Machine-learning estimates, not calculations

Task: estimate the ML-estimated r2SCAN+rVV10 result for the orthorhombic Y4C5 (110)/tetragonal CuBS2 (110) interface (remark: this method failed a lab check: work of separation).
Answer: work of separation (WoS) 1.56 J/m2

Task: estimate the ML-estimated r2SCAN+rVV10 result for the cubic MgAg (110)/cubic TiTc (111) interface.
Answer: work of separation (WoS) 2.7 J/m2

Q: What does ML-estimated r2SCAN+rVV10 give for the cubic TmAu (110)/cubic Co2FeAl (111) interface?
A: The work of separation (WoS) is 3.47 J/m2.

Task: estimate the ML-estimated r2SCAN+rVV10 result for the hexagonal GaS (0001)/orthorhombic RuSb2 (010) interface.
Answer: work of separation (WoS) 0.27 J/m2

Task: estimate the ML-estimated r2SCAN+rVV10 result for the hexagonal WN (10-10)/orthorhombic BiCuS2 (001) interface (remark: this method failed a lab check: work of separation).
Answer: work of separation (WoS) 0.45 J/m2

Q: What does ML-estimated r2SCAN+rVV10 give for the orthorhombic Pt2Ge3 (001)/orthorhombic ZrPtGe (001) interface?
A: The work of separation (WoS) is 2.59 J/m2.

Q: What does ML-estimated r2SCAN+rVV10 give for Fm-3m Rh(111) on R-3c NdAlO3(0001) (remark: this method failed a lab check: work of separation)?
A: The work of separation (WoS) is 1.36 J/m2.

Task: estimate the ML-estimated r2SCAN+rVV10 result for the tetragonal NdSF (001)/cubic NaCl (100) interface.
Answer: work of separation (WoS) 0.65 J/m2

Q: What does ML-estimated r2SCAN+rVV10 give for W (110) on BaO-terminated BaSnO3 (001) (remark: this method failed a lab check: a work of adhesion's change between two substrates)?
A: The interfacial cleavage energy is 1.22 J/m2.

Q: What does ML-estimated r2SCAN+rVV10 give for the cubic K (110)/cubic NbFeSb (100) interface (remark: this method failed a lab check: work of separation)?
A: The work of separation (WoS) is 0.93 J/m2.

Task: estimate the ML-estimated r2SCAN+rVV10 result for the orthorhombic BaPd (111)/cubic Rh2P (111) interface.
Answer: work of separation (WoS) 1.9 J/m2

Q: What does ML-estimated r2SCAN+rVV10 give for the hexagonal MoS2 (0001)/orthorhombic CoAsS (120) interface?
A: The work of separation (WoS) is 0.34 J/m2.

Task: estimate the ML-estimated r2SCAN+rVV10 result for Na (110) on BaO-terminated BaSnO3 (001) (remark: this method failed a lab check: a work of adhesion's change between two substrates).
Answer: interfacial cleavage energy 0.53 J/m2

Task: estimate the ML-estimated r2SCAN+rVV10 result for the cubic SrMg (100)/cubic Li (111) interface.
Answer: work of separation (WoS) 1.23 J/m2

Task: estimate the ML-estimated r2SCAN+rVV10 result for the hexagonal Pd2Ge (10-10)/cubic Ir (110) interface.
Answer: work of separation (WoS) 4.06 J/m2

Q: What does ML-estimated r2SCAN+rVV10 give for P-6m2 NbN(10-10) on Fm-3m LaSe(100)?
A: The work of separation (WoS) is 2.1 J/m2.

Task: estimate the ML-estimated r2SCAN+rVV10 result for Pm-3m AuZn(100) on R-3m Bi3Se4(0001).
Answer: work of separation (WoS) 1.34 J/m2

Task: estimate the ML-estimated r2SCAN+rVV10 result for the tetragonal Nb5Te4 (110)/hexagonal MgTe (10-10) interface (remark: this method failed a lab check: work of separation).
Answer: work of separation (WoS) 0.59 J/m2

Q: What does ML-estimated r2SCAN+rVV10 give for Fm-3m Co2MnSi(111) on Pm-3m TbMg(111)?
A: The work of separation (WoS) is 3.34 J/m2.

Q: What does ML-estimated r2SCAN+rVV10 give for the orthorhombic BiTaO4 (010)/cubic LiF (100) interface?
A: The work of separation (WoS) is 0.24 J/m2.

Task: estimate the ML-estimated r2SCAN+rVV10 result for the orthorhombic TiGe2 (010)/trigonal MgBe2N2 (0001) interface (remark: this method failed a lab check: work of separation).
Answer: work of separation (WoS) 0.8 J/m2

Q: What does ML-estimated r2SCAN+rVV10 give for the hexagonal ZrB2 (0001)/orthorhombic BaSiN2 (010) interface (remark: this method failed a lab check: work of separation)?
A: The work of separation (WoS) is 1.03 J/m2.

Q: What does ML-estimated r2SCAN+rVV10 give for the tetragonal Ba3In2O6 (001)/cubic ZnFe2O4 (100) interface?
A: The work of separation (WoS) is 1.57 J/m2.

Task: estimate the ML-estimated r2SCAN+rVV10 result for the cubic YZn (100)/cubic MgS (100) interface (remark: this method failed a lab check: work of separation).
Answer: work of separation (WoS) 1.54 J/m2